Calculated results with some random noise added

Crystal & Space group & Case & Method & Result \\
\hline
3C-SiC & F-43m & complex of the C vacancy and a missing C atom & approximate HSE06 & binding energy (attraction positive) for v_C(+2) + v_C(+2) → v_C–v_C(+4) -1.17 eV \\
monoclinic HfO2 & - & C_O substitution paired with a H atom at an interstitial site & approximate HSE06 & energy released by the reaction C_O(-2) + H_i(-1) → C_O–H_i(-3) -0.22 eV \\